Estimated by a model fitted to DFT

At the ML-r²SCAN+rVV10 level, YSe (100) (Fm-3m) deposited on SrS2 (112) (I4/mcm) (remark: this method failed a lab check: work of separation) shows an ideal work of separation (W_sep) of 1.09 J/m2.

According to ML-r²SCAN+rVV10, Ba2ZnBi2 (110) (Ibam) deposited on Ag2BaSnS4 (010) (I222) has an ideal work of separation (W_sep) of 0.6 J/m2.

At the ML-r²SCAN+rVV10 level, P41212 Ti5Si4(001) on P4/mmm CoPt(001) shows an ideal work of separation (W_sep) of 4.67 J/m2.

At the ML-r²SCAN+rVV10 level, Fm-3m Ca(111) on P63/mmc MoSe2(0001) (remark: this method failed a lab check: work of separation) shows an ideal work of separation (W_sep) of 1.15 J/m2.

According to ML-r²SCAN+rVV10, Ir (111) (Fm-3m) deposited on Y2C (10-14) (R-3m) has an ideal work of separation (W_sep) of 3.7 J/m2.

At the ML-r²SCAN+rVV10 level, the interface between Sn (100) and baddeleyite-structured HfO2 (111) (remark: this method failed a lab check: a work of adhesion's change between two substrates) shows a separation work of 0.48 J/m2.

According to ML-r²SCAN+rVV10, I41/amd Mg2NF(001) on F-43m AlAs(110) has an ideal work of separation (W_sep) of 0.72 J/m2.

According to ML-r²SCAN+rVV10, Pd4Se (100) (P-42_1c) deposited on LiBr (100) (Fm-3m) (remark: this method failed a lab check: work of separation) has an ideal work of separation (W_sep) of 0.79 J/m2.

At the ML-r²SCAN+rVV10 level, I4/m Nb5Te4(110) on Fm-3m NaF(100) (remark: this method failed a lab check: work of separation) shows an ideal work of separation (W_sep) of 0.21 J/m2.

At the ML-r²SCAN+rVV10 level, I4/mcm Mo5Si3(110) on Pm-3m LiTl(110) shows an ideal work of separation (W_sep) of 2.14 J/m2.

At the ML-r²SCAN+rVV10 level, Pm-3m BaNbO3(100) on Pnma SrNbO3(010) shows an ideal work of separation (W_sep) of 2.9 J/m2.

At the ML-r²SCAN+rVV10 level, Pm-3m MgAu(100) on Pm-3m TiIr3(110) shows an ideal work of separation (W_sep) of 3.58 J/m2.

At the ML-r²SCAN+rVV10 level, VB2 (10-12) (P6/mmm) deposited on Li2AgSb (100) (F-43m) (remark: this method failed a lab check: work of separation) shows an ideal work of separation (W_sep) of 2.26 J/m2.

According to ML-r²SCAN+rVV10, Co (0001) (P6_3/mmc) deposited on CoSi2 (110) (Fm-3m) has an ideal work of separation (W_sep) of 4.37 J/m2.

According to ML-r²SCAN+rVV10, Si2CN4 (100) (Aea2) deposited on Li2CN2 (101) (I4/mmm) has an ideal work of separation (W_sep) of 1.43 J/m2.

According to ML-r²SCAN+rVV10, Al4C3 (0001) (R-3m) deposited on Bi2Te3 (0001) (R-3m) has an ideal work of separation (W_sep) of 0.38 J/m2.